Surrogate-model predictions

With ML-predicted r²SCAN+rVV10, we obtain for a bcc W (110)/Rb₂O (110) stack (remark: this method failed a lab check: work of separation) a work of separation of 1.25 J/m².
With ML-predicted r²SCAN+rVV10, we obtain for Os(0001) on S-ended Ti2SC(0001) (211 MAX structure) (remark: this method has passed no lab check, and failed one on pairs that react) a work of separation of 2.47 J/m².
With ML-predicted r²SCAN+rVV10, we obtain for a CuTe (001)/RbHoS₂ (101̄1) stack (remark: this method failed a lab check: work of separation) a work of separation of 0.22 J/m².
Calculations on P-62m TaN(11-20) on F-43m AlSb(110) with ML-predicted r²SCAN+rVV10 (remark: this method failed a lab check: work of separation) yield a work of separation of 1.09 J/m².
With ML-predicted r²SCAN+rVV10, we obtain for Fd-3m PrMg2(111) on Fm-3m Cs2PbCl6(100) (remark: this method failed a lab check: work of separation) a work of separation of 0.95 J/m².
Calculations on a Bi (0001)/TiRe (111) stack with ML-predicted r²SCAN+rVV10 yield a work of separation of 2.41 J/m².
Calculations on a ZrSi (111)/As₂Te₃ (100) stack with ML-predicted r²SCAN+rVV10 (remark: this method failed a lab check: work of separation) yield a work of separation of 0.75 J/m².
Calculations on a ZrB₂ (101̄1)/SiO₂ (100) (I4̄2d) stack with ML-predicted r²SCAN+rVV10 (remark: this method failed a lab check: work of separation) yield a work of separation of 2.38 J/m².
With ML-predicted r²SCAN+rVV10, we obtain for Ag (001)/NaTaO₃ (120) (remark: this method failed a lab check: a work of adhesion's change between two substrates) a work of separation of 0.54 J/m².
Calculations on a MgAu (110)/FeSn (101̄0) stack with ML-predicted r²SCAN+rVV10 yield a work of separation of 1.76 J/m².
With ML-predicted r²SCAN+rVV10, we obtain for a NbIr (101)/TiSb₂ (112) stack a work of separation of 2.91 J/m².
Calculations on a Tl (101̄0)/SiO₂ (110) (I4̄2d) stack with ML-predicted r²SCAN+rVV10 (remark: this method failed a lab check: work of separation) yield a work of separation of 1.08 J/m².
With ML-predicted r²SCAN+rVV10, we obtain for a ZrB₂ (0001)/Si (100) stack (remark: this method failed a lab check: work of separation) a work of separation of 3.91 J/m².
Calculations on a Ru₄Si₃ (001)/FeB (210) stack with ML-predicted r²SCAN+rVV10 yield a work of separation of 3.71 J/m².
Calculations on Pnma NiGe(001) on Pm-3m TbMg(110) with ML-predicted r²SCAN+rVV10 yield a work of separation of 2.51 J/m².
Calculations on a SrTl (100)/TiH₂ (101) stack with ML-predicted r²SCAN+rVV10 yield a work of separation of 1.18 J/m².
With ML-predicted r²SCAN+rVV10, we obtain for a CoSn₂ (110)/LuIr₂ (111) stack a work of separation of 3.3 J/m².
Calculations on a hexagonal Co (0001)/La₂O₂Se (0001) stack with ML-predicted r²SCAN+rVV10 (remark: this method failed a lab check: work of separation) yield a work of separation of 1.06 J/m².
Calculations on a NbP (001)/δ-NbN (100) stack with ML-predicted r²SCAN+rVV10 yield a work of separation of 2.94 J/m².
With ML-predicted r²SCAN+rVV10, we obtain for a Sr₂TiO₄ (001)/PtGeSe (100) stack a work of separation of 0.84 J/m².
With ML-predicted r²SCAN+rVV10, we obtain for a Si₃Ge (112) [diamond structure (110)]/Bi₂Al₄O₉ (100) stack a work of separation of 1.03 J/m².
With ML-predicted r²SCAN+rVV10, we obtain for Ama2 Sr2SnS4(100) on F-43m AlSb(110) a work of separation of 0.89 J/m².
With ML-predicted r²SCAN+rVV10, we obtain for P63/mmc Ta2AlC(0001) on Fm-3m Ir(100) a work of separation of 7.35 J/m².
Calculations on an Y₅Ge₃ (0001)/VTc (111) stack with ML-predicted r²SCAN+rVV10 yield a work of separation of 3.27 J/m².
Calculations on a TiB (001)/cubic CuI (110) stack with ML-predicted r²SCAN+rVV10 (remark: this method failed a lab check: work of separation) yield a work of separation of 1.68 J/m².
Calculations on a Ga (001)/Co₂MnSi (111) stack with ML-predicted r²SCAN+rVV10 yield a work of separation of 3.59 J/m².
With ML-predicted r²SCAN+rVV10, we obtain for a TiSi₂ (111) (Fddd)/monoclinic Al₂O₃ (100) stack (remark: this method failed a lab check: work of separation) a work of separation of 0.33 J/m².
With ML-predicted r²SCAN+rVV10, we obtain for Pm-3n Mo3Si(110) on F-43m GaAs(110) (remark: this method failed a lab check: work of separation) a work of separation of 3.12 J/m².
With ML-predicted r²SCAN+rVV10, we obtain for a ScGe (111)/TiH₂ (101) stack a work of separation of 1.78 J/m².
Calculations on a MoC (101̄0)/MnTe (0001) stack with ML-predicted r²SCAN+rVV10 (remark: this method failed a lab check: work of separation) yield a work of separation of 1.06 J/m².
With ML-predicted r²SCAN+rVV10, we obtain for a ScB₂ (101̄1)/AuZn (110) stack a work of separation of 2.82 J/m².
Calculations on a Lu (101̄0)/Nb₆C₅ (111̄) stack with ML-predicted r²SCAN+rVV10 yield a work of separation of 4.15 J/m².